Estimates, from a fitted model

# ML-estimated thermal conductivity [W m⁻¹ K⁻¹]; ML-estimated melting point [K]; ML-estimated atomic volume Ω [Å³]
LiY0.8Lu0.2F4 4.5 1109 11.87
Te0.95S0.05 1.3 653 33.4
NaAg5Te3 0.22 1040 24.4
Gd2.91Pb0.09Fe5O12 4.2 1850 12.12
MoWO4 (Amm2, #38) 13 1954 11.11
SmMg9Mo3N13 4.9 1825 13.13
Mg0.08Zn0.92Te 5.4 1415 28.4
Lu1.97Cu0.03O3 9 2684 13.98